# Machine-learning estimates for known or invented materials (not first-principles results)

With ML-r²SCAN+rVV10, we obtain for Pnma SrHfO3(010) on P63/mmc LaSeF(10-10) (remark: this method failed a lab check) a separation work of 1.03 J/m2.
Calculations on a (102)-oriented surface of tetragonal InZn2RbS4 in #121 with ML-r²SCAN+rVV10 yield an IP of 5.47 eV.
Calculations on La4Al2O in I4/mmm with ML-GGA-PBEsol yield a ρ(300 K) of 106 uOhm cm.
Calculations on rhombohedral V3GaZn2O8 in #146 with ML-HSE06 yield a high-frequency relative permittivity of 4.44.